formula  space group  system  method  work function [eV]
orthorhombic Ga1 Mg12 Ta2 W1 Zn2  Pmmm, #47  (101)-oriented surface  ML-r2SCAN  3.69
LiScPd2  Fm-3m  (331) surface  ML-r2SCAN  3.54